## SnHf4O9 (C2)
ML-DFT (r2SCAN) results
Frohlich constant for electrons: 3.9